ML-HSE06 + spin-orbit coupling gives the In0.125Ga0.875As0.6875P0.3125/SiGe (62.5% Ge) interface on a (001) Si0.625Ge0.375 substrate (remark: this method failed a lab check) a CBO (Si0.375Ge0.625 − In0.125Ga0.875As0.6875P0.3125) of -0.10 eV.
ML-HSE06 + spin-orbit coupling gives the AlAsSb (25% Sb)/InGaP (37.5% In) interface on a (001) GaAs substrate (remark: this method failed a lab check) a CBO (In0.375Ga0.625P − AlAs0.75Sb0.25) of 0.17 eV.
ML-HSE06 + spin-orbit coupling predicts that In0.125Al0.875As/Zn0.5Cd0.5S0.125Se0.625Te0.25 on In0.25Ga0.75As(001) (remark: this method failed a lab check) has a CBO (Zn0.5Cd0.5S0.125Se0.625Te0.25 − In0.125Al0.875As) of -0.56 eV.
ML-HSE06 + spin-orbit coupling predicts that the ZnO/In0.0625Al0.0625Ga0.875N interface on a (0001) GaN substrate (remark: this method failed a lab check) has a CBO (In0.0625Al0.0625Ga0.875N − ZnO) of 0.25 eV.